Estimated by a model fitted to DFT

Q: What does ML-predicted HSE06 give for the 1NN complex of the P-on-Hf substitution with As at a site normally held by O in monoclinic HfO2?
A: The binding energy (positive if they attract) (As_O(+7) + P_Hf(+1) → As_O–P_Hf(+8)) is 0.42 eV.